Machine-learning estimates, not calculations

Pm-3m MgAu(100) on P213 RhSi(110) by estimated r²SCAN+rVV10 -> work of separation 2.47 J/m²
cubic HfB₁₂(110) deposited on tetragonal ZrO₂(100) by estimated r²SCAN+rVV10 (remark: this method failed a lab check: work of separation) -> work of separation 2.89 J/m²
P63/mmc Ti2AlN(0001) on Im-3m Ra(110) by estimated r²SCAN+rVV10 -> work of separation 1.62 J/m²
P63/mmc Ru(0001) on C2/m TaSb2(20-1) by estimated r²SCAN+rVV10 -> work of separation 2.96 J/m²
P-6m2 WC(10-10) on Pmmn RuB2(110) by estimated r²SCAN+rVV10 -> work of separation 4.04 J/m²
fcc Cu(111) deposited on fluorite-type PtIn₂(110) by estimated r²SCAN+rVV10 -> work of separation 2.48 J/m²
I4/mmm WSi2(001) on Pm-3m HfRu(100) by estimated r²SCAN+rVV10 -> work of separation 5.61 J/m²
cubic AlSb(110) deposited on cubic Ba₂MgWO₆(100) by estimated r²SCAN+rVV10 -> work of separation 0.64 J/m²
trigonal Sc₂C(0001) deposited on L12 CuAu₃(100) by estimated r²SCAN+rVV10 -> work of separation 3.58 J/m²
rhombohedral NaYS₂(101̄4) deposited on trigonal CaMg₂Sb₂(0001) by estimated r²SCAN+rVV10 -> work of separation 0.81 J/m²
Fm-3m PbSe(111) on Cmcm AgCuS(001) by estimated r²SCAN+rVV10 -> work of separation 0.45 J/m²
tetragonal Ti₅Si₄(101) deposited on hexagonal TiSe(101̄0) by estimated r²SCAN+rVV10 -> work of separation 2.21 J/m²